{"compound": "interface of Ga0.9375In0.0625As with Ga0.75Al0.25As, coherently strained to (110)-oriented GaAs", "method": "ML-HSE06 + SOC", "remark": "this method failed a lab check", "hole barrier from In0.0625Ga0.9375As into Al0.25Ga0.75As [eV]": 0.18}